Surrogate-model predictions

When Pm-3m ScPd$_{3}$(110)/P6$_{3}$22 Ni$_{3}$N(0001) is calculated with estimated r2SCAN+rVV10, the ideal work of separation (W$_{sep}$) is 3.5 J/m².

When P6$_{3}$/mmc Os(0001)/Pm-3n Nb$_{3}$Pt(100) is calculated with estimated r2SCAN+rVV10, the ideal work of separation (W$_{sep}$) is 5.5 J/m².

When Pm-3m NbIr$_{3}$(110)/Fd-3m PrPt$_{2}$(110) is calculated with estimated r2SCAN+rVV10, the ideal work of separation (W$_{sep}$) is 4.7 J/m².

We ran estimated r2SCAN+rVV10 on Cmcm Fe$_{3}$Al$_{2}$Si$_{4}$(001)/P6/mmm HfB$_{2}$(11-20) and found that its ideal work of separation (W$_{sep}$) is 4.3 J/m².

We ran estimated r2SCAN+rVV10 on Fm-3m TaC(100)/Im-3m Nb(110) and found that its ideal work of separation (W$_{sep}$) is 3.8 J/m².

When I-42d ZnSnP2(100) on F-43m GaP(110) is calculated with estimated r2SCAN+rVV10, the ideal work of separation (W$_{sep}$) is 0.9 J/m².

We ran estimated r2SCAN+rVV10 on Cr(110) on rutile-type SiO$_{2}$(100) (remark: this method failed a lab check: a work of adhesion's change between two substrates) and found that its separation work is 1.1 J/m².

When P6$_{3}$/mmc Ti$_{2}$AlN(0001)/F-43m YNiSb(110) is calculated with estimated r2SCAN+rVV10 (remark: this method failed a lab check: work of separation), the ideal work of separation (W$_{sep}$) is 3.3 J/m².

When P6/mmm TaB$_{2}$(10-11)/I4/mmm BaO$_{2}$(110) is calculated with estimated r2SCAN+rVV10 (remark: this method failed a lab check: work of separation), the ideal work of separation (W$_{sep}$) is 1.1 J/m².

We ran estimated r2SCAN+rVV10 on P6/mmm VB2(10-11) on C2/m Ni3Sn4(100) and found that its ideal work of separation (W$_{sep}$) is 3.1 J/m².

When P4/mmm SrNb$_{4}$O$_{6}$(001)/Pm-3m CoGa(110) is calculated with estimated r2SCAN+rVV10, the ideal work of separation (W$_{sep}$) is 1.6 J/m².

When Cmcm NiB(010) on P63/mmc AuSn(10-10) is calculated with estimated r2SCAN+rVV10, the ideal work of separation (W$_{sep}$) is 1.6 J/m².

We ran estimated r2SCAN+rVV10 on Fm-3m TiC(100) on Imma BaAg2(121) and found that its ideal work of separation (W$_{sep}$) is 1.4 J/m².

When P-6m2 TaN(10-10)/Cmcm Nb$_{2}$B$_{3}$(111) is calculated with estimated r2SCAN+rVV10, the ideal work of separation (W$_{sep}$) is 2 J/m².

When P6$_{3}$/mmc Nd(0001)/Cmcm Nb$_{2}$B$_{3}$(010) is calculated with estimated r2SCAN+rVV10, the ideal work of separation (W$_{sep}$) is 3 J/m².

We ran estimated r2SCAN+rVV10 on Fm-3m AgCl(100) on C2/m AlNbO4(001) and found that its ideal work of separation (W$_{sep}$) is 0.5 J/m².

We ran estimated r2SCAN+rVV10 on Ni(001) on TaB(111) (CrB structure) (remark: this method has passed no lab check, and failed one on pairs that react) and found that its separation work is 4.7 J/m².

When Pm-3m AuZn(110)/R-3m NaRhO$_{2}$(10-14) is calculated with estimated r2SCAN+rVV10 (remark: this method failed a lab check: work of separation), the ideal work of separation (W$_{sep}$) is 1.9 J/m².

We ran estimated r2SCAN+rVV10 on Fm-3m HfB$_{12}$(100)/P4/mmm FePt(001) and found that its ideal work of separation (W$_{sep}$) is 5.5 J/m².

We ran estimated r2SCAN+rVV10 on P6$_{3}$/mmc Ta$_{2}$GaC(0001)/Cmcm YSi(001) and found that its ideal work of separation (W$_{sep}$) is 3.2 J/m².

We ran estimated r2SCAN+rVV10 on P-6m2 WN(0001)/Fd-3m PrMg$_{2}$(111) and found that its ideal work of separation (W$_{sep}$) is 4.3 J/m².

When P6422 TaSi2(10-11) on Fm-3m Cu(110) is calculated with estimated r2SCAN+rVV10, the ideal work of separation (W$_{sep}$) is 3.3 J/m².

When R-3m SmSI(0001)/I4/mmm Na$_{2}$HgO$_{2}$(001) is calculated with estimated r2SCAN+rVV10, the ideal work of separation (W$_{sep}$) is 0.2 J/m².

We ran estimated r2SCAN+rVV10 on C2/m TaTe2(20-1) on Cmcm BaPd(010) and found that its ideal work of separation (W$_{sep}$) is 1.1 J/m².